# Predictions of a model fitted to DFT for real and hypothetical materials (not simulated directly)

InGaP2 (100) [zincblende (110)] deposited on ZnSe (110)
functional: ML-r2SCAN+rVV10 with HSE06 band edges
valence band discontinuity ΔE_v (positive if higher in InGaP2): 0.6 eV

Ba2OTe (001) deposited on Ba4As2O (001)
functional: ML-r2SCAN+rVV10 with HSE06 band edges
valence band discontinuity ΔE_v (positive if higher in Ba2OTe): -0.9 eV